Approximate values from a learned model for possibly hypothetical materials:

an ML model of a learned potential gives amorphous Si85Sc15 oxynitride with 12% N a density ρ of 2.49 g/cc. ML-r2SCAN+rVV10 gives Zr<sub>2</sub>Ta<sub>6</sub>Te<sub>2</sub>MoO<sub>26</sub> in P3 an electron effective mass m* of 3.7 m₀. ML-r2SCAN meta-GGA gives GdB2 on diamond(110) an interfacial energy γ of 3.80 J m⁻². ML-r2SCAN meta-GGA predicts that the (112) surface of CrHf7Zr8O32 in I-42m (from the bulk band edges) has a VBM depth below vacuum of 6.51 eV.